Machine-learning estimates, not calculations

Cmcm VB(010) on P63/mmc Hf(10-11); ML-predicted r2SCAN+rVV10; work of separation: 5.23 J/m²
V2C(110)/TaRu(101) junction; ML-predicted r2SCAN+rVV10; work of separation: 4.54 J/m²
TmTl(110)/Bi2O2Se(101) junction; ML-predicted r2SCAN+rVV10 (remark: this method failed a lab check: work of separation); work of separation: 1.88 J/m²
tetragonal PbTiO3(210)/cubic GeTe(110) junction; ML-predicted r2SCAN+rVV10; work of separation: 0.77 J/m²
HfB12(100)/TmAu(100) junction; ML-predicted r2SCAN+rVV10; work of separation: 4.05 J/m²
P2/c ScTaO4(110) on F-43m ZnTe(110); ML-predicted r2SCAN+rVV10; work of separation: 0.41 J/m²
Pm-3n Nb3Te(110) on C2/m NbSb2(001); ML-predicted r2SCAN+rVV10; work of separation: 3.61 J/m²
TiSi2(021) (Cmcm)/ZnTe(110) junction; ML-predicted r2SCAN+rVV10 (remark: this method failed a lab check: work of separation); work of separation: 0.65 J/m²
WTe2(001)/AlGaN2(010) [wurtzite (10-10)] junction; ML-predicted r2SCAN+rVV10 (remark: this method failed a lab check: work of separation); work of separation: 0.44 J/m²
Cu(100)/ZnSiN2(010) junction; ML-predicted r2SCAN+rVV10 (remark: this method failed a lab check: work of separation); work of separation: 2 J/m²
PtSi(100)/SnF3(111) junction; ML-predicted r2SCAN+rVV10 (remark: this method failed a lab check: work of separation); work of separation: 1.08 J/m²
Pd(100)/Pd3B(010) junction; ML-predicted r2SCAN+rVV10; work of separation: 2.96 J/m²